Estimates, from a fitted model

The ML-estimated highest phonon frequency of Ti0.1Zr0.9B2 is 855 cm-1 (room temperature).
Typical value at room temperature, ML-estimated bulk modulus B of hexagonal nickel boride (NiB2) (P6/mmm): 233 GPa